ML-r2SCAN+rVV10 predicts that bilayer ScV2 (remark: this method failed a lab check) has a W_sep of 0.39 J m-2.

ML-r2SCAN+rVV10 with HSE06 band edges gives a La dopant on a Hg site (La_Hg) in orthorhombic HgCdS2 (space group Pmn21) (remark: further charges may be stable) a (0/+) level relative to the valence band maximum of 1.2 eV.